compound  symmetry  theory  optical reflectivity R at 450 nm [%]
rhombohedral Zr<sub>8</sub>Ga<sub>9</sub>Co<sub>6</sub>Ir<sub>3</sub>Rh<sub>2</sub>  #166  ML-r2SCAN meta-GGA  50.2
hexagonal Sc<sub>2</sub>Co<sub>3</sub>Ca  #194  ML-r2SCAN meta-GGA  52.0
Sc3Tl4Ag3Pb5  Cmcm  ML-r2SCAN meta-GGA  62.8
Ba9Pt2Al  P4/mmm  ML-r2SCAN meta-GGA  37.2
tetragonal Ti<sub>2</sub>VGe<sub>2</sub>  #127  ML-r2SCAN meta-GGA  47.2
hexagonal Ca<sub>2</sub>PtGa<sub>3</sub>  #194  ML-r2SCAN meta-GGA  53.4
orthorhombic Ba<sub>3</sub>La<sub>3</sub>MgZr<sub>2</sub>Te<sub>11</sub>  #65  ML-r²SCAN+rVV10  32.2
tetragonal Ti<sub>5</sub>Ni<sub>4</sub>Pd<sub>9</sub>  #115  ML-r2SCAN meta-GGA  60.6
tetragonal Ba<sub>2</sub>Mg<sub>3</sub>Y<sub>5</sub>  #115  ML-r2SCAN meta-GGA  53.2
rhombohedral Sc<sub>8</sub>SeO<sub>4</sub>P<sub>3</sub>  #166  ML-r2SCAN meta-GGA  23.7
monoclinic Sc<sub>4</sub>Ga<sub>2</sub>O  #11  ML-r2SCAN meta-GGA  43.6
orthorhombic NiPd<sub>6</sub>Au  #63  ML-r2SCAN meta-GGA  62.3